Machine-learning estimates for known or invented materials (not calculations).

[ML-r²SCAN] MnMgPbS3 (space group Cmcm, no. 63): vib. free energy (100 K) = 27.8 meV per atom
[ML-r²SCAN] AlInCu2S4 (space group I-4, no. 82): vib. free energy (100 K) = 36.9 meV per atom
[ML-r²SCAN] BaScCdC5N9 (space group P21/c): vib. free energy (100 K) = 105.9 meV per atom
[ML-r2SCAN+U] Ni2FeNa3F10 (space group Cm, no. 8): vib. free energy (100 K) = 46.2 meV per atom